Machine-learning estimates, not calculations

According to surrogate HSE06, a pair made of the Si self-interstitial and a substitutional Ag impurity (Si<sub>i</sub>–Ag<sub>Si</sub>) in c-Si (remark: shallow levels aren't counted) has a transition level ε(0/+1) measured from the VBM of 0.67 eV.
According to ML-HSE06, a pair made of the Cl interstitial and a substitutional As impurity (Cl<sub>i</sub>–As<sub>C</sub>) in diamond (C) (remark: shallow levels aren't counted) has a transition level ε(+1/+2) measured from the VBM of 1.66 eV.
According to ML-predicted HSE06, La on Cu's site next to La on Cu's site in Cu2O (space group Pn-3m) (remark: shallow levels aren't counted) has a transition level ε(+1/+2) measured from the VBM of 1.3 eV.
At the estimated HSE06 level, a pair made of the Li interstitial and a Sr-on-Zr substitution (Li<sub>i</sub>–Sr<sub>Zr</sub>) in monoclinic ZrO<sub>2</sub> (space group P2<sub>1</sub>/c) (remark: shallow levels aren't counted) shows a transition level ε(-1/+1) measured from the VBM of 1.16 eV.
According to ML-HSE06, La on Zn's site next to a vacancy of Te in ZnTe (space group F-43m) (remark: shallow levels aren't counted) has a transition level ε(0/+1) measured from the VBM of 2.17 eV.
According to ML-HSE06, a pair made of an Y-on-Sc substitution and a Fe-on-Sc substitution (YSc–FeSc) in cubic Sc<sub>2</sub>O<sub>3</sub> (space group Ia-3) (remark: shallow levels aren't counted) has a transition level ε(-3/-2) measured from the VBM of 5.6 eV.
At the ML-predicted HSE06 level, a pair made of a Ga-on-Si substitution and a Be-on-Si substitution (GaSi–BeSi) in alpha-quartz SiO<sub>2</sub> (space group P3<sub>2</sub>21) (remark: shallow levels aren't counted) shows a transition level ε(-3/-2) measured from the VBM of 4.79 eV.
According to ML-HSE06, a pair made of the O vacancy and an As-on-Sn substitution (VO–AsSn) in tetragonal rutile SnO<sub>2</sub> (remark: shallow levels aren't counted) has a transition level ε(+1/+3) measured from the VBM of 1.63 eV.
According to surrogate HSE06, a pair made of the F interstitial and a Ti-on-Zn substitution (F<sub>i</sub>–Ti<sub>Zn</sub>) in zinc-blende ZnSe (remark: shallow levels aren't counted) has an acceptor ionization energy (-1/0) of 2 eV.
According to ML-estimated HSE06, a pair made of the N interstitial and a Cl-on-S substitution (N<sub>i</sub>–Cl<sub>S</sub>) in 2H-MoS<sub>2</sub> (space group P6<sub>3</sub>/mmc) (remark: shallow levels aren't counted) has a transition level ε(0/+1) measured from the VBM of 0.18 eV.
According to surrogate HSE06, a pair made of the Li interstitial and the Cu interstitial (Li<sub>i</sub>–Cu<sub>i</sub>) in h-BN (space group P6<sub>3</sub>/mmc) (remark: shallow levels aren't counted) has a transition level ε(0/+1) measured from the VBM of 2.88 eV.
According to ML-predicted HSE06, a pair made of the O interstitial and a Sr-on-W substitution (O<sub>i</sub>–Sr<sub>W</sub>) in 2H-WS<sub>2</sub> (space group P6<sub>3</sub>/mmc) (remark: shallow levels aren't counted) has an acceptor ionization energy (-1/0) of 0.64 eV.
At the estimated HSE06 level, a pair made of a Hf-on-Ga substitution and an Ag-on-Ga substitution (HfGa–AgGa) in beta-Ga<sub>2</sub>O<sub>3</sub> (space group C2/m) (remark: shallow levels aren't counted) shows a transition level ε(+1/+2) measured from the VBM of 0.3 eV.
According to ML-estimated HSE06, a pair made of a Sn-on-Si substitution and a Sn-on-Si substitution (SnSi–SnSi) in beta-Si<sub>3</sub>N<sub>4</sub> (remark: shallow levels aren't counted) has a transition level ε(-2/0) measured from the VBM of 4.11 eV.
At the estimated HSE06 level, a pair made of the Ga vacancy and a Mg-on-Ga substitution (VGa–MgGa) in wurtzite GaN (space group P6<sub>3</sub>mc) (remark: shallow levels aren't counted) shows an acceptor ionization energy (-1/0) of 1.25 eV.
According to ML-estimated HSE06, a pair made of the Cu interstitial and the Al vacancy (Cu<sub>i</sub>–V<sub>Al</sub>) in alpha-Al<sub>2</sub>O<sub>3</sub> (space group R-3c) (remark: shallow levels aren't counted) has a transition level ε(0/+1) measured from the VBM of 1.1 eV.
According to ML-HSE06, Mg on Si's site next to interstitial Cu in Si2N2O (space group Cmc21) (remark: shallow levels aren't counted) has a transition level ε(-3/-1) measured from the VBM of 6.07 eV.
According to ML-estimated HSE06, a pair made of a Sr-on-Si substitution and a C-on-Hf substitution (SrSi–CHf) in HfSiO<sub>4</sub> (space group I4<sub>1</sub>/amd) (remark: shallow levels aren't counted) has a transition level ε(-2/-1) measured from the VBM of 2.6 eV.
At the surrogate HSE06 level, B on Si's site next to interstitial Cr in zinc-blende SiGe (space group F-43m) (an ordered alloy) (remark: shallow levels aren't counted) shows a transition level ε(0/+1) measured from the VBM of 0.42 eV.
According to surrogate HSE06, a pair made of the Mn interstitial and a Ge-on-Hf substitution (Mn<sub>i</sub>–Ge<sub>Hf</sub>) in ordered Hf<sub>0.5</sub>Zr<sub>0.5</sub>O<sub>2</sub> (space group Pc) (modeled as an ordered alloy) (remark: shallow levels aren't counted) has a transition level ε(-2/-1) measured from the VBM of 4.33 eV.
At the ML-estimated HSE06 level, a pair made of the Fe interstitial and a Mo-on-Zn substitution (Fe<sub>i</sub>–Mo<sub>Zn</sub>) in zinc-blende ZnS (remark: shallow levels aren't counted) shows a transition level ε(0/+1) measured from the VBM of 2.16 eV.
At the ML-estimated HSE06 level, a pair made of the Co interstitial and a Cl-on-O substitution (Co<sub>i</sub>–Cl<sub>O</sub>) in alpha-quartz GeO<sub>2</sub> (space group P3<sub>1</sub>21) (remark: shallow levels aren't counted) shows a transition level ε(0/+2) measured from the VBM of 3.97 eV.
At the surrogate HSE06 level, a pair made of an I-on-O substitution and a Ge-on-Zn substitution (IO–GeZn) in InGaZnO<sub>4</sub> (space group P2/m) (modeled as an ordered alloy) (remark: shallow levels aren't counted) shows a transition level ε(+1/+3) measured from the VBM of 2.83 eV.
At the estimated HSE06 level, a pair made of a Zn-on-C substitution and a B-on-C substitution (ZnC–BC) in 4H-SiC (remark: shallow levels aren't counted) shows a transition level ε(-3/-2) measured from the VBM of 2.59 eV.